Surrogate-model predictions

## Fm-3m TaC(100) on P-31m SrSb2O6(11-20)
ML-estimated r2SCAN+rVV10 results
remark: this method failed a lab check: work of separation
ideal work of separation (W_sep): 2.33 J m-2

## Fd-3m LaPt2(100) deposited on F-43m gallium phosphide (110)
ML-estimated r2SCAN+rVV10 results
remark: this method failed a lab check: work of separation
ideal work of separation (W_sep): 1.92 J m-2

## Al-terminated titanium aluminum carbide 312 (0001) with an antimony(0001) overlayer
ML-estimated r2SCAN+rVV10 results
remark: this method has passed no lab check, and failed one on pairs that react
separation work: 0.87 J m-2

## yttrium tantalate (010) with a barium(110) overlayer
ML-estimated r2SCAN+rVV10 results
remark: this method failed a lab check: a work of adhesion's change between two substrates
separation work: 0.92 J m-2

## Pm-3m FeNi3(110) deposited on Fm-3m manganese sulfide (100)
ML-estimated r2SCAN+rVV10 results
remark: this method failed a lab check: work of separation
ideal work of separation (W_sep): 2 J m-2

## P-3m1 titanium diselenide (0001) deposited on Cmcm vanadium monoboride (001)
ML-estimated r2SCAN+rVV10 results
ideal work of separation (W_sep): 1.42 J m-2

## Cmcm zirconium monosilicide (001) deposited on Pnma dicalcium silicide (001)
ML-estimated r2SCAN+rVV10 results
remark: this method failed a lab check: work of separation
ideal work of separation (W_sep): 1.39 J m-2

## dimolybdenum carbide (110) with a nickel(001) overlayer
ML-estimated r2SCAN+rVV10 results
remark: this method has passed no lab check, and failed one on pairs that react
separation work: 4.23 J m-2

## Fm-3m rhodium(111) deposited on Fm-3m erbium antimonide (100)
ML-estimated r2SCAN+rVV10 results
ideal work of separation (W_sep): 2.87 J m-2

## Pnma chrome carbide (101) deposited on Fm-3m gold(110)
ML-estimated r2SCAN+rVV10 results
ideal work of separation (W_sep): 3.05 J m-2

## Cm boron carbide (010) deposited on Fm-3m rubidium fluoride (100)
ML-estimated r2SCAN+rVV10 results
ideal work of separation (W_sep): 0.28 J m-2

## NiAl(110) on LaGaO3(100) (orthorhombic perovskite structure)
ML-estimated r2SCAN+rVV10 results
remark: this method failed a lab check: a work of adhesion's change between two substrates
separation work: 1.54 J m-2

## Fm-3m platinum(111) deposited on I41/amd SrCu2O2(100)
ML-estimated r2SCAN+rVV10 results
remark: this method failed a lab check: work of separation
ideal work of separation (W_sep): 1.83 J m-2

## Pm-3n W(111) on P63/mmc Ho(0001)
ML-estimated r2SCAN+rVV10 results
ideal work of separation (W_sep): 4.18 J m-2

## P63/mmc Co(0001) on P42/mnm MoO2(101)
ML-estimated r2SCAN+rVV10 results
ideal work of separation (W_sep): 2.25 J m-2

## P63/mmc osmium(10-10) deposited on Pnma Pt2Ge3(100)
ML-estimated r2SCAN+rVV10 results
ideal work of separation (W_sep): 3.73 J m-2

## Fm-3m barium fluoride (110) deposited on Pnma thorium diselenide (101)
ML-estimated r2SCAN+rVV10 results
ideal work of separation (W_sep): 0.77 J m-2

## P42/nmc zirconia(001) deposited on C2/c neodymium metaborate (10-1)
ML-estimated r2SCAN+rVV10 results
ideal work of separation (W_sep): 1.33 J m-2

## Pm-3m thorium monotelluride (110) deposited on Pnma barium carbonate (001)
ML-estimated r2SCAN+rVV10 results
remark: this method failed a lab check: work of separation
ideal work of separation (W_sep): 0.91 J m-2

## Fm-3m SnF3(111) on R-3m Tl2O(0001)
ML-estimated r2SCAN+rVV10 results
ideal work of separation (W_sep): 0.26 J m-2

## Pmmn Cu3Sn(100) deposited on Fm-3m scandium antimonide (100)
ML-estimated r2SCAN+rVV10 results
ideal work of separation (W_sep): 1.26 J m-2

## Fm-3m Ni(110) on P-3m1 CaO2H2(0001)
ML-estimated r2SCAN+rVV10 results
remark: this method failed a lab check: work of separation
ideal work of separation (W_sep): 0.71 J m-2

## R-3m KDyS2(0001) deposited on I41/amd yttrium orthovanadate (100)
ML-estimated r2SCAN+rVV10 results
ideal work of separation (W_sep): 0.32 J m-2

## I4/mmm TiGa3(112) deposited on Cmcm zirconium disilicide (001)
ML-estimated r2SCAN+rVV10 results
ideal work of separation (W_sep): 2.36 J m-2

## Pnma IrGe(011) deposited on P63/mmc SrCuAs(11-20)
ML-estimated r2SCAN+rVV10 results
remark: this method failed a lab check: work of separation
ideal work of separation (W_sep): 1.65 J m-2

## I4/mmm Gd2BiO2(103) deposited on I4/mcm titanium diantimonide (101)
ML-estimated r2SCAN+rVV10 results
ideal work of separation (W_sep): 1.28 J m-2

## Fd-3m YIr2(110) deposited on Cmcm Pd3Te2(010)
ML-estimated r2SCAN+rVV10 results
ideal work of separation (W_sep): 3.14 J m-2

## Pm-3m LaZn(110) deposited on P-3m1 Ni2In3(0001)
ML-estimated r2SCAN+rVV10 results
ideal work of separation (W_sep): 2.33 J m-2

## P-3m1 PtSe2(0001) on Pnma BaH2(100)
ML-estimated r2SCAN+rVV10 results
remark: this method failed a lab check: work of separation
ideal work of separation (W_sep): 0.53 J m-2

## Fm-3m tantalum carbide (100) deposited on F-43m cadmium telluride (100)
ML-estimated r2SCAN+rVV10 results
remark: this method failed a lab check: work of separation
ideal work of separation (W_sep): 0.88 J m-2

## Fm-3m lanthanum monoselenide (100) deposited on R-3m Ti8C5(01-12)
ML-estimated r2SCAN+rVV10 results
ideal work of separation (W_sep): 1.43 J m-2

## tin dioxide (110) with a ruthenium aluminide (110) overlayer
ML-estimated r2SCAN+rVV10 results
remark: this method failed a lab check: a work of adhesion's change between two substrates
separation work: 2.32 J m-2